| Crystal | Space group | Theory | Rigidity modulus [GPa] |
|---|---|---|---|
| Al13As6GaSe9Te2 | P-1 | ML-r2SCAN | 20.2 |